Estimated by a model fitted to DFT

Within surrogate HSE06, the nearest-neighbour pair of B at a site normally held by Zn and interstitial H in zinc-blende ZnSe is found to have an energy gain upon B_Zn(+1) + H_i(+1) → B_Zn–H_i(+2) of 0.14 eV.
P in place of one Hf atom next to Sr in place of one Si atom in HfSiO4 (space group I41/amd) was studied in estimated HSE06 (remark: shallow levels aren't counted), where its transition level for +1/0 relative to the VBM equals 1.77 eV.